Estimates for ideal, clean interfaces

| crystal | functional | work of separation [J/m²] |
|---|---|---|
| P-3m1 PdTe2(0001) on P6222 NbSi2(10-11) | surrogate r2SCAN+rVV10 | 1.78 |